A fitted model's guesses for real and hypothetical materials (not first-principles results):

Crystal & Method & Remark & Work of separation [J/m²] \\
\hline
orthorhombic BaCO3(001) deposited on pyrite-type PtAs2(100) & ML-r²SCAN+rVV10 & this method failed a lab check & 0.31 \\
rhombohedral double perovskite Ba2BiSbO6(01-12) deposited on fcc Cu(100) & ML-r²SCAN+rVV10 & this method failed a lab check & 1.15 \\
P42/nmc Nb4O5(101) on Fddd Ag2SeO4(011) & ML-r²SCAN+rVV10 & this method failed a lab check & 3.17 \\
hexagonal SrAg5(10-10) deposited on hexagonal Nb2AlC(0001) & ML-r²SCAN+rVV10 & this method failed a lab check & 3.02 \\
body-centered cubic Li(100) deposited on cubic GaP(111)B & ML-r²SCAN+rVV10 & this method failed a lab check & 2.23 \\
cubic TmAu(110) deposited on hexagonal MoS2(0001) & ML-r²SCAN+rVV10 & this method failed a lab check & 1.10 \\
α-GaF3(01-12) deposited on cubic MgS(100) & ML-r²SCAN+rVV10 & this method failed a lab check & 0.77 \\
cubic GaSb(110) deposited on pyrite CuS2(100) & ML-r²SCAN+rVV10 & this method failed a lab check & 0.67 \\